Na3SbSe4 (sodium tetraselenoantimonate) in P-421c, (110) slab / ML-r2SCAN+rVV10 / surface energy per unit area 0.3 J/m2
Fr3LiTe2O8 in P-1 / ML-DFT (r2SCAN) / conduction-band effective mass 0.6 m_0
RbDyO2(10-11) [R-3m]/GaSb(110) [F-43m] heterostructure / ML-r2SCAN+rVV10 with HSE06 band edges (remark: 4f levels left out) / barrier height for holes going from the film to the substrate -2.6 eV
Y2Zn2Sn intermetallic in Cmmm, (021) slab / ML-DFT (r2SCAN) / surface energy per unit area 1.2 J/m2
glassy Zr0.65Ba0.35O1.65 / ML-r2SCAN+rVV10 (remark: a learned potential made the glass) / modulus of elasticity 81 GPa
Sc (scandium) in P63/mmc, (0001) slab / ML-DFT (r2SCAN) / workfunction 3.7 eV
La3ScIn2Co2O12 in Fmm2 / ML-r2SCAN+U and HSE06 / static relative permittivity 22
Na2SiOS2 in Cmc21 / ML-DFT (r2SCAN) (remark: without LO-TO splitting) / top zone-centre optical mode 982 cm^-1
amorphous Ag88Ta8Ti4 oxide / ML-r2SCAN+rVV10 (remark: a learned potential made the glass) / per-atom formation energy -1.0 eV/atom
Ba2MgWO6 (barium magnesium tungstate) in Fm-3m, neutral tungsten monovacancy (V_W), W-rich / ML-DFT (r2SCAN) / formation energy 15.6 eV
LaZr4Au5 in P4/mmm / ML-DFT (r2SCAN) / heat of formation -0.6 eV/atom
CoSi(100) [P213] on CdAs2(100) [I4122] / ML-r2SCAN+rVV10 with HSE06 band edges (remark: this method failed a lab check) / electron Schottky barrier 0.2 eV
magnesium gallium oxide MgGa10O16 in R3m / ML-r2SCANh / static relative permittivity 10
InAsSb (50% Sb)–InGaSb (75% In) heterointerface grown on In0.125Al0.875Sb(001) / ML-HSE06 + SOC (remark: this method failed a lab check) / barrier height for electrons going from the first layer to the second layer 0.4 eV
SiC2N4(111) [Pn-3m]/HgGeN2(110) [I-42d] / ML-r2SCAN+rVV10 (remark: this method failed a lab check) / ideal work of separation 1.3 J/m2
LiSnS in C2/m, Li migration by the interstitial mechanism, charge: 1, path: the easiest / ML-r2SCAN+rVV10 on a learned potential's paths / diffusion energy barrier 0.3 eV
C6H18Cl4Sb2Ge in P21/c / ML-r2SCAN+rVV10 / shear modulus G 5 GPa
SnP4Se8 in F-43m, (100) slab, from the bulk band edges / ML-hybrid DFT (HSE06) / valence band maximum below the vacuum level 5.5 eV
YTi2 intermetallic in Cmmm / ML-DFT (r2SCAN) / shear modulus G 33 GPa
WCu2Te4 (2L) / ML-r2SCAN+rVV10 (remark: this method failed a lab check) / W_sep 0.34 J/m2
Pd3Pt intermetallic in Pm-3m, palladium vacancy (V_Pd) diffusion, path: the easiest / ML-r2SCAN on a learned potential's paths / diffusion energy barrier 1.0 eV
SrBi2Ta2O9(100) [Cmc21]/Sr2NI(0001) [R-3m] heterostructure / ML-r2SCAN+rVV10 with HSE06 band edges / barrier height for holes going from the film to the substrate -2.2 eV
Cu3Au(111)/α-cristobalite-type SiO2(101) / ML-r2SCAN+rVV10 (remark: this method failed a lab check) / ideal work of separation 0.3 J/m2
amorphous Si46La45Mg9 oxide / ML-DFT (r2SCAN) (remark: a learned potential made the glass) / ΔE_form -3.3 eV/atom
Nb3Te/Si(111) metal-semiconductor junction / ML-r2SCAN with HSE06 band edges (remark: this method failed a lab check) / electron Schottky barrier 0.4 eV
Ba2LaInSe5 in C2/c / ML-r2SCAN+rVV10 / hole effective mass m_p* 1.2 m_0
Sc2Zn19Sn in I4/mmm, (301) surface / an ML model of the study of adsorption in HSE06+D4 (starting from r2SCAN's structures) / S adsorption energy (HSE06+D4) -2.1 eV
Co4Ni5 in I4/m / ML-DFT (r2SCAN) / predicted electronic band gap 0.0 eV
glassy KTiOxNy (K:Ti = 52:48, O:N = 80:20) / ML-r2SCAN with HSE06's shift (remark: a learned potential made the glass; this method failed a lab check) / predicted band gap energy by the Tauc method 3.8 eV
Hf4GeTe3P3 in P4/mcc / ML-DFT (r2SCAN) / heat of formation -1.0 eV/atom
C12H4F4I2N2 in P-1 / ML-PBEsol+U / high-frequency dielectric constant ε_∞ 3.2
WN(10-10) [P-6m2] on BaMgF4(010) [Cmc21] / ML-r2SCAN+rVV10 with HSE06 band edges (remark: this method failed a lab check) / electron Schottky barrier 3.5 eV